Estimates, from a fitted model

Columns: ML-estimated highest Raman-active frequency [cm⁻¹]; ML-estimated shear modulus G [GPa]; ML-estimated Debye temperature [kelvin]; ML-estimated bulk modulus [GPa]
La$_2$SrNiO$_6$Pb$_{0.03}$Ru$_{0.07}$ is 661, 54, 374, 133
Fe$_3$SiCl$_9$O$_{29}$ is 1216, 14.0, 286, 25.1
KOsSi$_2$ (P4/mmm, #123) is 498, 33.0, 260, 55
Cr$_2$Cu$_{0.99}$Na$_{0.01}$Te$_4$ is 239, 19.3, 187, 60
Pr$_2$ZnNiO$_6$Pb$_{0.094}$Mn$_{0.006}$ (P2$_1$/c, #14) is 635, 60, 394, 165
Te$_4$Pd$_3$ is 186, 24.1, 207, 71
Eu$_2$W$_2$S$_7$ is 431, 24.5, 229, 46.9
Cs$_4$MgTe$_2$Cl$_{14}$ is 321, 7.2, 151, 14.3
CuGeS3 is 433, 19.0, 263, 34.0
RhGeTe$_3$ is 262, 19.9, 194, 42.6
K$_2$Al$_3$GeF$_{15}$ is 746, 29.9, 420, 43.6
CoHg$_6$Se$_4$I$_4$Cl$_2$ is 299, 9.2, 114, 23.0
Li$_2$GeTeF$_{12}$ is 702, 16.4, 296, 19.4
zinc nitride fluoride is 638, 40.7, 374, 104
Fe$_3$Sb$_6$H$_{24}$C$_6$Se$_4$ is 2576, 8.1, 202, 14.7
CeP$_{12}$Rh$_4$ is 477, 93, 513, 156
Rb$_3$Mo$_2$I$_9$ is 201, 6.9, 112, 13.4
SrZr(GeO$_3$)$_3$ is 911, 42.6, 430, 103
Ca$_6$Ta$_2$Mn$_4$Tl$_4$O$_{21}$ is 767, 59, 375, 120
K$_{0.98}$Ca$_{0.02}$FeIn$_{0.03}$Cd$_{0.01}$S$_{1.97}$ is 403, 12.0, 237, 28.3
Mg$_3$FeCoO$_6$ is 677, 83, 625, 170
LiLa(MoO4)2 is 932, 30.8, 337, 75
EuInO$_3$ is 607, 66, 405, 167
DyH3 is 1501, 55, 428, 89
Zn$_3$Cd$_3$Te$_4$Se$_2$ is 203, 19.4, 197, 50
HoPtO is 434, 65, 277, 168
CuS$_2$O is 841, 17.2, 273, 30.8
C$_6$I$_2$N$_2$O$_5$ is 2416, 6.2, 185, 10.7
CdLa$_2$O$_4$ is 552, 45.0, 344, 112
KLaPOF7 is 946, 17.8, 292, 39.4
Fe$_2$Se$_2$O is 524, 22.4, 251, 42.0
Cl$_6$Na$_2$Pd (Fm$\bar{3}$m, #225) is 343, 7.5, 194, 18.1